compound  space group  method  bulk modulus B0 [GPa]
Ca2MgAlO5  Ima2  ML-r2SCAN+U  121
Mn2Al5CoRh2  P4/mmm  ML-DFT-r2SCAN  142